Machine-learning estimates, not calculations

We ran ML-r2SCAN+rVV10 on a film of YSi(001) on tetragonal PbTiO3(100) (remark: this method failed a lab check: work of separation) and found that its work of separation is 1.99 J/m².

We ran ML-r2SCAN+rVV10 on R-3m Pt2Te3(0001) on Pm-3m CoAl(111) and found that its work of separation is 2.63 J/m².

When F-43m ZnTe(100) on P4/nmm ThOTe(001) is calculated with ML-r2SCAN+rVV10, the work of separation is 0.44 J/m².

When a film of Os(10-11) on NbAu2(10-11) is calculated with ML-r2SCAN+rVV10, the work of separation is 4.86 J/m².

We ran ML-r2SCAN+rVV10 on P21/m ZrTe3(001) on P4132 Ta3Al2C(110) and found that its work of separation is 1.66 J/m².

When P312 SrGeTeO6(11-20) on Fm-3m LiF(100) is calculated with ML-r2SCAN+rVV10, the work of separation is 0.64 J/m².

We ran ML-r2SCAN+rVV10 on a film of Zr2InN(0001) on CaO(100) (remark: this method failed a lab check: work of separation) and found that its work of separation is 0.86 J/m².

We ran ML-r2SCAN+rVV10 on a film of K(110) on LaMg2(110) and found that its work of separation is 0.64 J/m².